Approximate values from a learned model for known or invented materials

With ML-r2SCAN+rVV10, we obtain for Pd(001) on WB(112) (α-MoB structure) (remark: this method failed a lab check) a work of separation W_sep of 4.28 J/m².
With ML-r2SCAN+rVV10, we obtain for NiAl(110) on AlF3(10−10) (rhombohedral trifluoride structure) (remark: this method failed a lab check) a work of separation W_sep of 0.24 J/m².
Calculations on TiN(001) on HfO2(101) (tetragonal zirconia structure) with ML-r2SCAN+rVV10 (remark: this method failed a lab check) yield a work of separation W_sep of 1.44 J/m².
With ML-r2SCAN+rVV10, we obtain for the Cd(0001)/K-terminated cubic perovskite-structured KMgF3(001) interface (remark: this method failed a lab check) a work of separation W_sep of 0.27 J/m².
With ML-r2SCAN+rVV10, we obtain for the NiAl(110)/wurtzite-structured ZnO(10−10) interface (remark: this method failed a lab check) a work of separation W_sep of 1.67 J/m².
With ML-r2SCAN+rVV10, we obtain for the Ru(0001)/CuAl2-structured Mo2B(101) interface (remark: this method failed a lab check) a work of separation W_sep of 5.21 J/m².
With ML-r2SCAN+rVV10, we obtain for the Pt(001)/SiO2(0001) (quartz type) interface (remark: this method failed a lab check) a work of separation W_sep of 0.38 J/m².
Calculations on the Na(110)/tugarinovite-structured MoO2(100) interface with ML-r2SCAN+rVV10 (remark: this method failed a lab check) yield a work of separation W_sep of 1.42 J/m².
Calculations on Ni(001) on Pt2Si(112) (ThH2 structure) with ML-r2SCAN+rVV10 (remark: this method failed a lab check) yield a work of separation W_sep of 3.83 J/m².
Calculations on Ba(110) on ZnF2(110) (rutile structure) with ML-r2SCAN+rVV10 (remark: this method failed a lab check) yield a work of separation W_sep of 1.72 J/m².
With ML-r2SCAN+rVV10, we obtain for TiN(001) on Hf-ended SrHfO3(010) (orthorhombic perovskite structure) (remark: this method failed a lab check) a work of separation W_sep of 2.20 J/m².
Calculations on Cu(111) on PbF2(110) (fluorite structure) with ML-r2SCAN+rVV10 (remark: this method failed a lab check) yield a work of separation W_sep of 0.53 J/m².